These calculated values have been blurred a little, so none is exact

compound & case & theory & (1+/0) level relative to the valence band maximum [eV] \\
\hline
baddeleyite-type hafnium oxide & nitrogen-tin pair (N$_\text{i}$–Sn$_\text{Hf}$) & approximate DFT-HSE06 & 2.33 \\